ML-HSE06 + SOC predicts that the GaP/In₀.₀₆₂₅Al₀.₉₃₇₅As heterojunction grown on GaAs(001) (remark: this method failed a lab check) has a valence-band edge of the first layer above that of the second layer of 0.22 eV.
ML-r2SCAN gives hexagonal Fe₇N₃ (10-10) [P6₃mc] an electron work function of 4.17 eV.
an ML model of a dielectric-dependent hybrid + SOC predicts that the β-Al₀.₅In₀.₂₅Ga₁.₂₅O₃/β-Al₁.₂₅In₀.₅Ga₀.₂₅O₃ heterojunction grown on β-Al₀.₅In₀.₅GaO₃(−201) (remark: this method failed a lab check) has a valence-band edge of the first layer above that of the second layer of 0.16 eV.
ML-r2SCAN+rVV10 gives a Mo(110) contact to single-layer MoSe₂ an unrelaxed work of adhesion of 1.56 J/m2.
ML-HSE06 gives monoclinic calcium ruthenium trioxide [C2/m] a high-frequency dielectric constant of 5.91.
an ML model of a dielectric-dependent hybrid + SOC predicts that the K₀.₅Na₀.₅SbO₃/CaHf₀.₇₅Ti₀.₂₅O₃ heterojunction grown on SrTiO₃(001) (remark: this method failed a lab check) has a conduction-band edge of the second layer above that of the first layer of 3.33 eV.
ML-r2SCAN+U+rVV10 predicts that tetragonal CoFeRhO₄ (210) [P4₁22] has an ionization potential (IP) of 5.13 eV.
ML-r2SCAN gives a neutral La vacancy in La7ScSbN7 [P213] (La-rich) a defect formation energy of 3.90 eV.
ML-r2SCAN+rVV10 predicts that a Pt(111) contact to single-layer SnO has an unrelaxed work of adhesion of 2.43 J/m2.
ML-r2SCAN+rVV10 with HSE06 band edges gives CaMg₂As₂(10-11) [P-3m1]/SrAl₄O₇(001) [C2/c] a valence-band edge of the film above that of the substrate of 3.34 eV.
ML-r2SCAN gives K in W at 500 K a free energy change per solute atom on segregation from the bulk to grain boundaries of -2.73 eV.
ML-r2SCAN gives the (01-12) surface of Y3Ni2Ir7 [R-3m] an electron work function of 4.11 eV.